Values estimated by a neural network for materials that may not exist (not calculations):

Formula; Symmetry; System; Theory; Remark; Result
rhombohedral ordered Zn₀.₇₅Hg₀.₂₅S; R3m, No. 160; 300 K; ML-r2SCAN meta-GGA; -; lattice thermal conductivity κ_pure of isotopically pure material 4 W/(m K)
trigonal YCuSeS; P3m1, No. 156; -; ML-r2SCAN meta-GGA; -; static k value 14
amorphous Sn50In21Si16Ni13 oxide; -; -; ML-r2SCAN+rVV10; a learned potential made the glass; modulus of elasticity 110 GPa
orthorhombic ZnCo₃NiAu₃; Amm2, No. 38; neutral cobalt monovacancy (V_Co), Co-rich chemical potentials; ML-r2SCAN meta-GGA; -; formation energy 0.7 eV